formula & space group & method & optical absorption per unit volume of a small spherical particle in water between 400 and 700 nm [μm²/μm³] \\
\hline
Ba$_2$AgAl & R3m, no. 160 & ML-r2SCAN+rVV10 & 50 \\
Rh$_3$Zn$_2$Ga & P-3m1, no. 164 & ML-r²SCAN & 18 \\
MgMnGa$_3$Co$_3$ & P-6m2, no. 187 & ML-r²SCAN & 14 \\
Rh$_6$Os$_2$Sn & C2/m, no. 12 & ML-r²SCAN & 8.4 \\
Eu$_2$ScAg$_2$Sn$_2$Bi$_5$ & R-3m, no. 166 & ML-r2SCAN+rVV10 & 12 \\
Sr$_2$Ir$_{17}$ & R-3m, no. 166 & ML-r²SCAN & 10 \\
Ca$_5$La$_2$Y$_3$Pt$_2$ & R-3m, no. 166 & ML-r²SCAN & 39 \\
Ca16Hf3ZrRh2 & P4/mmm & ML-r²SCAN & 42 \\
Nb$_3$Ru$_2$Pt & P2$_1$/m, no. 11 & ML-r²SCAN & 8.7 \\
YNb2Ru3 & P4/mmm & ML-r²SCAN & 8.1 \\
Ba5Nb5Al7Pd2 & P42/mmc & ML-r²SCAN & 17 \\
La$_3$Mg$_2$Ti$_3$Bi$_3$Sb & P4mm, no. 99 & ML-r²SCAN & 13 \\
Y$_2$Ir$_9$N$_6$ & P6/mmm, no. 191 & ML-r²SCAN & 14 \\
TiTa₅GeP₂ & No. 180 & ML-r²SCAN & 12 \\
Y$_2$Ga$_2$Si & C2/m, no. 12 & ML-r²SCAN & 14 \\
Al$_6$Cu$_{24}$SnIr$_{12}$ & Pmmm, no. 47 & ML-r²SCAN & 16 \\
MnNb$_4$Al$_3$Co$_8$ & P-1, no. 2 & ML-r²SCAN & 7.0 \\
TbTiSi & R-3m & ML-r²SCAN & 15 \\
Sr$_4$CaSi$_2$ & Pnma, no. 62 & ML-r²SCAN & 19 \\
GdScNiRh & Pnna, no. 52 & ML-r²SCAN & 18 \\
La$_3$Zn$_2$Pt$_3$In & Amm2, no. 38 & ML-r²SCAN & 19 \\
CaCeMg$_3$Zn$_3$ & I-4m2, no. 119 & ML-r²SCAN & 21 \\
NbIr$_5$Ga$_4$ & P4/mmm, no. 123 & ML-r²SCAN & 14 \\
NiPd5In2 & Immm & ML-r²SCAN & 18 \\